Surrogate-model predictions

crystal  space group  system  functional  remark  result
ferroelectric orthorhombic HfO2  -  extra, interstitial iron atom beside a vacant hafnium site  ML-predicted HSE06  -  binding energy (positive if they attract) (v_Hf(-2) + Fe_i(+2) → v_Hf–Fe_i(0)) 4.46 eV
α-Al2O3  -  S_O-N_i complex  ML-predicted HSE06  -  association energy for S_O(+3) + N_i(+2) → S_O–N_i(+5) -0.36 eV
SiGe, ordered as zinc blende (the real alloy is random)  -  single Al atom replacing Ge directly beside the Ga-on-Si substitution  ML-estimated HSE06  -  energy released by the reaction Al_Ge(-1) + Ga_Si(-1) → Al_Ge–Ga_Si(-2) -0.58 eV
monoclinic ZrO2  P21/c  Sn_Zr substitution paired with a missing Zr atom  ML-predicted HSE06  shallow levels aren't counted  transition level for -1/-2 relative to the VBM 2 eV
MgO  Fm-3m  B_Mg–V_Mg pair carrying total charge -1, rock-salt  surrogate r2SCAN  -  migration energy 2.24 eV
wurtzite GaN  P63mc  substitutional Y on the Ga sublattice beside Cl at a N site  ML-HSE06  -  complex binding energy, Cl_N(0) + Y_Ga(0) → Cl_N–Y_Ga(0) 0.14 eV
zinc-blende SiC  -  nearest-neighbor pair of a phosphorus atom occupying a carbon site and chlorine on the carbon site  ML-estimated HSE06  -  neutral complex dissociation energy -0.22 eV
diamond cubic Si  Fd-3m  F at an interstitial site as a nearest neighbour of Ag substituting for Si  estimated HSE06  -  stabilization energy of the pair in Ag_Si(-1) + F_i(+1) → Ag_Si–F_i(0) 1.11 eV
diamond-cubic Ge  -  Te in place of one Ge atom paired with a C interstitial  ML-predicted HSE06  shallow levels aren't counted  ε(+2/+1) − E_V 0.2 eV
β-Si3N4  P63/m  In at a Si site paired with Sn on the Si site  ML-estimated HSE06  shallow levels aren't counted  +1/0 level, VBM-referenced 0.04 eV
bixbyite In2O3  -  Sr_In-Cl_i pair  ML-HSE06  -  binding energy (positive if they attract) (Sr_In(-1) + Cl_i(+1) → Sr_In–Cl_i(0)) 0.72 eV
α-quartz SiO2  P3221  first-neighbour pair formed by one N atom in place of a host O atom and a single Al atom replacing Si  ML-HSE06  shallow levels aren't counted  +1/0 level relative to the VBM 1.7 eV
bulk 2H-MoS2  -  single Mo interstitial and Zr on the Mo sublattice on neighbouring sites  surrogate HSE06  -  charge-conserving binding energy for Zr_Mo(-2) + Mo_i(+2) → Zr_Mo–Mo_i(0) 2.02 eV
bulk 2H-WSe2  -  nearest-neighbor pair of N replacing a Se atom and Be on the W site  surrogate HSE06  shallow levels aren't counted  -2/-3 ionization level above the VBM 1.16 eV
zinc-blende ZnSe  F-43m  complex of magnesium at a zinc site and a N_i interstitial  ML-HSE06  shallow levels aren't counted  transition level above valence band (0/-1) 1.04 eV
rutile TiO₂  -  complex of the vanadium interstitial and a lithium dopant on a titanium site  ML-predicted HSE06  shallow levels aren't counted  transition level above valence band (0/-1) 2.23 eV
litharge-type SnO  -  Cu atom at an interstitial site beside Al in place of one Sn atom  surrogate HSE06  -  neutral binding energy 0.87 eV
zircon-type HfSiO4  -  Sn_Si substitutional defect as a nearest neighbour of Sn at a site normally held by Si  estimated HSE06  shallow levels aren't counted  energy of the 0/-2 transition above the valence band top 5.57 eV
β-Ga2O3  -  nearest-neighbour pair of a single O vacancy and a single Co interstitial  estimated HSE06  -  binding energy of the complex formed via v_O(0) + Co_i(+2) → v_O–Co_i(+2) 0.41 eV
rhombohedral LaAlO3  R-3c  Sn_La substitutional defect paired with a vacant La site at nearest-neighbour distance  estimated HSE06  -  complex binding energy for total charge 0 0.58 eV
α-quartz GeO2  P3121  nearest-neighbour configuration of the Li_i defect and one C atom in place of a host Ge atom  ML-HSE06  -  pair binding energy at total charge +2 0.02 eV
Cu2O  Pn-3m  Ta migration by the interstitial mechanism, cuprite, charge +1  ML-estimated HSE06  -  diffusion barrier 0.89 eV
BN  P63/mmc  Ru interstitial in charge state +1, hexagonal  ML-predicted r2SCAN  -  migration enthalpy 0.44 eV
cubic diamond (C)  -  In_C-H_i complex  ML-HSE06  -  binding energy (positive if they attract) (In_C(-1) + H_i(+1) → In_C–H_i(0)) 2.99 eV
wurtzite BeO  -  +2 state of Pd atom at an interstitial site  estimated HSE06  -  migration enthalpy 1.28 eV
fluorite CeO2  -  complex of Zn substituting for Ce and a Cr_i interstitial  ML-predicted HSE06  shallow levels aren't counted  ε(+1/0) − E_V 2.32 eV
InGaZnO4  P2/m  complex of substitutional Be on the Zn sublattice and Sr on the In site, an ordered alloy  ML-predicted HSE06  shallow levels aren't counted  +1/0 ionization level above the VBM 0.35 eV
wurtzite AlN  -  nearest-neighbor pair of a K_Al substitution and Fe replacing an Al atom  estimated HSE06  -  binding energy with pair and constituents neutral 0.56 eV
zinc-blende GaAs  F-43m  Se atom occupying an As site next to substitutional Sn on the Ga sublattice  estimated HSE06  shallow levels aren't counted  +2/0 transition level relative to the CBM (downward) 0.32 eV
zinc-blende InP  -  P-on-In substitution with an interstitial Fe atom as its nearest neighbour  ML-estimated HSE06  -  binding energy (positive if they attract) (P_In(+1) + Fe_i(0) → P_In–Fe_i(+1)) 0.79 eV
HfZrO4  Pc  Ca on Zr's site next to P on Hf's site, an ordered alloy  ML-estimated HSE06  shallow levels aren't counted  energy of the -3/-5 transition above the valence band top 5.27 eV
zircon (ZrSiO4)  -  fluorine atom occupying an oxygen site paired with lanthanum replacing a zirconium atom  ML-HSE06  shallow levels aren't counted  +1/0 level, VBM-referenced 0.22 eV